Sr3Cr2RuO9 [C2, monoclinic] by ML-r²SCAN+U -> bulk modulus 172 GPa
SrMg2F8 [I-4] by ML-r2SCAN -> bulk modulus 45 GPa
CsMn4I9 [I41/a] by ML-r²SCAN+U+rVV10 -> bulk modulus 15 GPa
Y4AlS7 [Cm, monoclinic] by ML-r2SCAN -> bulk modulus 79 GPa
(NH4)2In2B2P4O16(OH)2 [P-1] by ML-r2SCAN -> bulk modulus 58 GPa
CaMgPtGe2 [C2/m] by ML-r2SCAN -> bulk modulus 78 GPa
Ca2Mg7 [R-3m, rhombohedral] by ML-r2SCAN -> bulk modulus 32 GPa
Sc4Ga3GeTe3 [P6/mmm] by ML-r²SCAN+rVV10 -> bulk modulus 65 GPa
ScMg2Rh4Sn [P4/mmm, tetragonal] by ML-r2SCAN -> bulk modulus 155 GPa
W2SeO7 [Pmn21, orthorhombic] by ML-r²SCAN+rVV10 -> bulk modulus 53 GPa
SNbAsO6 [P-31c] by ML-r²SCAN+U -> bulk modulus 36 GPa
Ga5Te3AsSe3 [P42/mnm, tetragonal] by ML-r²SCAN+rVV10 -> bulk modulus 33 GPa